Estimates from a network trained on simulations for known or invented materials:

| Compound | Theory | Remark | ΔEf [eV per atom] |
|---|---|---|---|
| amorphous Ge36Se41Te23 | ML-r2SCAN+rVV10 | a learned potential made the glass | -0.09 |
| amorphous Fe49Ta24Lu13Zr14 | ML-DFT-r2SCAN | a learned potential made the glass | 0.12 |
| amorphous Ga0.38Zn0.32Si0.3O1.49 | ML-r2SCAN+rVV10 | a learned potential made the glass | -2.22 |
| amorphous Zr0.37Hf0.32Si0.31O2 | ML-r2SCAN+rVV10 | a learned potential made the glass | -3.44 |
| amorphous Te0.82Hf0.18O2 | ML-r2SCAN+rVV10 | a learned potential made the glass | -1.55 |
| Co67Si13Zr20 glass | ML-DFT-r2SCAN | a learned potential made the glass | -0.18 |
| amorphous In18Sb45Se37 | ML-r2SCAN+rVV10 | a learned potential made the glass | -0.19 |
| amorphous Si53B24Zr23 oxynitride with 44% N | ML-r2SCAN+rVV10 | a learned potential made the glass | -2.13 |
| amorphous Si59Al31Ni10 oxynitride with 20% N | ML-r2SCAN+rVV10 | a learned potential made the glass | -2.52 |
| amorphous Ge58Si8Te34 | ML-r2SCAN+rVV10 | a learned potential made the glass | 0.11 |
| Fe34W34Zr32 glass | ML-DFT-r2SCAN | a learned potential made the glass | 0.24 |
| amorphous Fe35Al28Si22Sr15 oxynitride with 42% N | ML-r2SCAN+rVV10 | a learned potential made the glass | -2.03 |